Estimated by a model fitted to DFT

R-3c LaCuO3(10-14) on P6422 TaSi2(10-10) by ML-estimated r²SCAN+rVV10 → work of separation 3.8 J/m²
film of Cu3Sn(100) on FeP2(010) by ML-estimated r²SCAN+rVV10 (remark: this method failed a lab check: work of separation) → work of separation 2.4 J/m²
film of NiSb(0001) on ZnSiO3(100) by ML-estimated r²SCAN+rVV10 (remark: this method failed a lab check: work of separation) → work of separation 1.7 J/m²
film of monoclinic MoO2(010) on LiNbO2(0001) by ML-estimated r²SCAN+rVV10 (remark: this method failed a lab check: work of separation) → work of separation 1.2 J/m²
film of TiSi(110) on hexagonal La(0001) by ML-estimated r²SCAN+rVV10 → work of separation 2.4 J/m²
film of PtGe(001) on Cu2WS4(001) by ML-estimated r²SCAN+rVV10 (remark: this method failed a lab check: work of separation) → work of separation 0.5 J/m²
film of Nb3Te(111) on NbIr3(100) by ML-estimated r²SCAN+rVV10 → work of separation 4.9 J/m²
Pm-3m VTc(110) on R-3m PtCoO2(01-12) by ML-estimated r²SCAN+rVV10 → work of separation 3.7 J/m²
film of LiGa(110) on cubic ZrO2(110) by ML-estimated r²SCAN+rVV10 (remark: this method failed a lab check: work of separation) → work of separation 1.5 J/m²
Fm-3m La(110) on R-3m RbTmO2(0001) by ML-estimated r²SCAN+rVV10 (remark: this method failed a lab check: work of separation) → work of separation 0.3 J/m²
R-3m Y2C(0001) on R-3m KLaS2(10-14) by ML-estimated r²SCAN+rVV10 (remark: this method failed a lab check: work of separation) → work of separation 0.8 J/m²
Rh(111) on MgB-ended MgB2(10−14) (aluminium diboride structure) by ML-estimated r²SCAN+rVV10 (remark: this method has passed no lab check, and failed one on pairs that react) → work of separation 3.8 J/m²
film of CoSi(100) on NaCl(100) by ML-estimated r²SCAN+rVV10 (remark: this method failed a lab check: work of separation) → work of separation 0.4 J/m²
film of PtCoO2(01-12) on Sn(110) by ML-estimated r²SCAN+rVV10 → work of separation 1.7 J/m²
film of YIr2(100) on TiIr3(110) by ML-estimated r²SCAN+rVV10 → work of separation 4.4 J/m²
P-421c Pd4Se(001) on Fd-3m MgIn2S4(100) by ML-estimated r²SCAN+rVV10 (remark: this method failed a lab check: work of separation) → work of separation 2.1 J/m²
film of Al(111) on ZrTe(10-11) by ML-estimated r²SCAN+rVV10 → work of separation 2.1 J/m²
film of AlAs(100) on ZnSb(100) by ML-estimated r²SCAN+rVV10 → work of separation 1.6 J/m²
film of VB2(10-12) on TiAl3(001) by ML-estimated r²SCAN+rVV10 → work of separation 4.1 J/m²
film of TiSe2(0001) on KDyS2(10-14) by ML-estimated r²SCAN+rVV10 (remark: this method failed a lab check: work of separation) → work of separation 0.3 J/m²
film of Tm(10-10) on HfSe3(001) by ML-estimated r²SCAN+rVV10 (remark: this method failed a lab check: work of separation) → work of separation 2.8 J/m²
CuAu(101)/MoC(10−11) (tungsten carbide structure) by ML-estimated r²SCAN+rVV10 (remark: this method has passed no lab check, and failed one on pairs that react) → work of separation 2.8 J/m²
film of Si(100) on HgI2(001) by ML-estimated r²SCAN+rVV10 → work of separation 1.1 J/m²
film of Ru2Si(100) on Re(0001) by ML-estimated r²SCAN+rVV10 → work of separation 5.1 J/m²